{"compound": "SrCuScTe3", "space_group": "P21/m", "method": "ML-DD-RSH-CAM with spin-orbit coupling", "predicted VBM–CBM gap [eV]": 0.9}
{"compound": "Sr5Nb12As8O30", "space_group": "P-62m", "method": "ML-HSE06", "predicted VBM–CBM gap [eV]": 0.6}